Surrogate-model predictions

{"formula": "ZnSe", "sg": "F-43m", "case": "Zr migration by the vacancy mechanism, zinc-blende, on Zn's site, paired with a vacancy of Zn, charge 0", "xc": "surrogate r2SCAN", "migration enthalpy [eV]": 1.64}
{"formula": "La2O3", "sg": "P-3m1", "case": "-4 state of vacancy-mediated Cd_La (V_La partner), hexagonal", "xc": "ML-r2SCAN", "migration barrier [eV]": 1.45}
{"formula": "fcc copper", "sg": "Fm3̄m", "case": "diffusion of Cu-site vanadium via Cu vacancies", "xc": "estimated DFT (r2SCAN)", "migration barrier [eV]": 0.78}
{"formula": "fcc Ag", "case": "Cu(Ag) diffusing via V(Ag)", "xc": "ML-predicted r2SCAN", "energy barrier for diffusion (excluding formation) [eV]": 0.61}
{"formula": "rutile SnO2", "case": "K_i^+1", "xc": "surrogate r2SCAN", "migration energy [eV]": 0.34}
{"formula": "C", "case": "Fe_C-V_C pair with charge -2, diamond-cubic", "xc": "ML-predicted r2SCAN", "kinetic barrier to long-range diffusion [eV]": 7.21}
{"formula": "rhombohedral YOF", "case": "Pt_int(+2)", "xc": "ML-predicted r2SCAN", "migration enthalpy [eV]": 2.09}
{"formula": "Al2O3", "case": "Si on interstitial sites [+2], θ-phase", "xc": "ML-estimated r2SCAN", "hopping barrier for long-range diffusion [eV]": 1}
{"formula": "In2O3", "sg": "Ia-3", "case": "As in interstitial configuration in the +1 charge state, bixbyite", "xc": "ML-r2SCAN", "kinetic barrier to long-range diffusion [eV]": 1.21}
{"formula": "SiO2", "case": "As_O bound to a nearest-neighbour O vacancy in the -1 charge state, α-quartz", "xc": "ML-predicted r2SCAN", "diffusion barrier [eV]": 4.6}
{"formula": "BAs", "sg": "F-43m", "case": "migration of interstitial germanium, zinc-blende, charge +2", "xc": "ML-estimated HSE06", "diffusion barrier [eV]": 2.03}
{"formula": "ZrO2", "sg": "P21/c", "case": "vanadium migration by the interstitial mechanism, monoclinic, charge +5", "xc": "ML-predicted r²SCAN", "migration barrier [eV]": 2.01}
{"formula": "SiC", "sg": "P63mc", "case": "K migration by the vacancy mechanism, 4H, on C's site, paired with a vacancy of C, charge +1", "xc": "ML-estimated r2SCAN", "kinetic barrier to long-range diffusion [eV]": 4.15}
{"formula": "Sc2O3", "sg": "Ia-3", "case": "migration of interstitial arsenic, bixbyite, charge +3", "xc": "estimated r2SCAN", "migration energy [eV]": 1.96}
{"formula": "polar orthorhombic HfO2", "case": "Pd interstitial [0]", "xc": "surrogate r2SCAN", "kinetic barrier to long-range diffusion [eV]": 1.21}
{"formula": "WS2", "case": "interstitially diffusing Ge in the +2 charge state, bulk 2H", "xc": "surrogate HSE06", "migration barrier [eV]": 1.3}
{"formula": "anatase TiO2", "case": "Te atom at an interstitial site, q = +6", "xc": "ML-HSE06", "migration barrier [eV]": 2.57}
{"formula": "ZnO", "sg": "P63mc", "case": "N migration by the vacancy mechanism, wurtzite, on O's site, paired with a vacancy of O, charge +3", "xc": "estimated r2SCAN", "migration barrier [eV]": 1.41}
{"formula": "CdTe", "sg": "F-43m", "case": "Mo on interstitial sites carrying total charge +2, zinc-blende", "xc": "ML-HSE06", "energy barrier for diffusion (excluding formation) [eV]": 0.96}
{"formula": "ZrN", "sg": "Fm-3m", "case": "vacancy-mediated Se diffusion, rock-salt, on Zr's site, paired with a vacancy of Zr", "xc": "ML-estimated r2SCAN", "diffusion barrier [eV]": 3.28}
{"formula": "LiTaO3", "case": "interstitial Na with charge +1, rhombohedral", "xc": "ML-estimated HSE06", "migration barrier [eV]": 1.47}